Learned estimates of DFT results for possibly hypothetical materials (not calculations).

Within ML-r²SCAN+rVV10, the (001) face of Sc2PtSn (space group P2_1/m, No. 11) is found to have a γ_surf of 1.41 J/m².

Within ML-r²SCAN, from the Fermi surface, NbNi5Ga4 (space group P4/mmm, No. 123) is found to have a mean intraband plasma frequency of 5.70 eV.

the GdSi–AlGaN2 (0001) interface was studied in ML-DFT-r2SCAN, where its specific interface energy γi equals 0.58 J/m².

cubic NaCl (110) on a fergusonite NdNbO4 (010) substrate was studied in ML-r²SCAN+rVV10 with HSE06 band edges (remark: 4f levels left out), where its VBO (NaCl − NdNbO4) equals -0.11 eV.

Within ML-DFT-r2SCAN, the (100) surface of La2(CN2)3 (space group C2/m) (from the bulk band edges) is found to have an ionization potential (IP) of 5.48 eV.

InGaAgHgS4 (space group Cc, No. 9) (at 300 K) was studied in ML-r²SCAN+rVV10, where its lattice thermal conductivity without isotope scattering equals 0.52 W/m·K.

Within ML-RPBE, the (0001) face of ordered Hf0.75Ti0.25V2 (space group R3m, No. 160) is found to have a RPBE ΔE_ads(*Cl) of -2.62 eV.

Within ML-r²SCAN+rVV10, Sc4Se9 (space group Cm) is found to have an estimated E_gap of 0.40 eV.

Within ML-DFT-r2SCAN, LaYIr2Al (space group Imm2, No. 44) is found to have an ωp of 3.35 eV.

The (0001) face of Ca2Ga2O2S3 (space group P-3m1, No. 164) was studied in ML-r²SCAN+rVV10, where its ionization potential (IP) equals 6.07 eV.

ScSiSe3 (space group R-3, No. 148) was studied in ML-r²SCAN+rVV10, where its electron effective mass equals 0.92 m0.

Interstitial H in MgZrIrGa (space group F-43m) (in the growth that favours it most) was studied in ML-r²SCAN with HSE06 band edges (remark: further charges may be stable), where its defect formation enthalpy with the Fermi energy at midgap equals 1.37 eV.

the InP/In0.875Al0.125As0.375P0.625 interface, pseudomorphic on GaAs(110) was studied in ML-HSE06 with spin–orbit coupling (remark: this method failed a lab check), where its CBO (In0.875Al0.125As0.375P0.625 − InP) equals 0.01 eV.

Within ML-r²SCAN+rVV10 with HSE06 band edges, the Au (110)/1L arsenene junction (remark: this method failed a lab check) is found to have a Schottky barrier height for electrons of 0.65 eV.

The In_Mg defect in AgMg2InSe4 (space group Cm, No. 8) was studied in ML-r²SCAN+rVV10 with HSE06 band edges (remark: further charges may be stable), where its E(1+/0) - E_VBM equals 1.10 eV.

Ni2Bi2CuTi3O12 (space group C2, No. 5) was studied in ML-DFT-r2SCAN, where its bulk elastic modulus equals 126 GPa.

Within ML-DFT-r2SCAN, LuBi7Au4O18 (space group P1, No. 1) is found to have an ion-clamped dielectric constant (r²SCAN) of 6.45.

The (10-1) surface of MnCo5In4 (space group C2/m) was studied in ML-DFT-r2SCAN, where its work function equals 4.28 eV.

Fm-3m Pt(110) on Amm2 BaTiO3(010) was studied in ML-r²SCAN+rVV10 (remark: this method failed a lab check), where its work of separation W_sep equals 1.54 J/m².

Within ML-HSE06 with spin–orbit coupling, the Al0.8125Ga0.1875N/Mg0.25Zn0.75O interface, pseudomorphic on Al0.75Ga0.25N(10−10) (remark: this method failed a lab check) is found to have a VBO (Al0.8125Ga0.1875N − Mg0.25Zn0.75O) of -0.56 eV.

The (10-10) face of Rh3GaAl2 (space group P6_3/mmc, No. 194) was studied in ML-DFT-r2SCAN, where its work function equals 4.59 eV.

ordered Co2I0.875Br0.125O6 (space group P2/m, No. 10) was studied in ML-DFT-HSE06, where its electronic part of the relative permittivity (εel) equals 5.21.

Within ML-DFT-r2SCAN, the (210) face of Ir2MnZn3 (space group P4_332, No. 212) is found to have a γ_surf of 1.78 J/m².

Within ML-r²SCAN+rVV10, C9H19ClN2O2S2Te (space group Pc) is found to have an electron effective mass of 6.2 m0.

Within ML-DFT-HSE06, glassy Si29.8Ta6.5O38.8N24.8 (remark: a learned potential made the glass) is found to have an estimated electronic gap counting tail states of 3.28 eV.

Within ML-DFT-PBEsol, Hf11Mg3Ti2N14 (space group Pm-3m, No. 221) is found to have a bulk elastic modulus of 254 GPa.

the Ba (110)/SrO-terminated SrTiO3 (001) interface was studied in ML-r²SCAN+rVV10 (remark: this method failed a lab check), where its work of separation W_sep equals 1.04 J/m².

Within ML-DFT-r2SCAN, CuHfF6 (space group Ima2) is found to have a bulk elastic modulus of 40.4 GPa.

Within ML-DFT-r2SCAN, melt-quenched amorphous niobium-phosphorus (65 at.% Nb and 35 at.% P) (remark: a learned potential made the glass; the modulus is about 15% above a fully relaxed glass's) is found to have a Young's modulus of elasticity of 181 GPa.

Within ML-r²SCAN+rVV10 with HSE06 band edges, the Td-WTe2/1L HfS2 junction (remark: this method failed a lab check) is found to have a Schottky barrier height for electrons of 0.24 eV.

amorphous Zr69B31 oxynitride with 50% N was studied in ML-r²SCAN+rVV10 (remark: a learned potential made the glass), where its ΔE_form equals -2.35 eV per atom.

glassy Hf15.2Nb11.6Lu5.5O67.7 was studied in ML-r²SCAN with HSE06's shift (remark: a learned potential made the glass; this method failed a lab check), where its estimated Tauc gap energy ET equals 4.39 eV.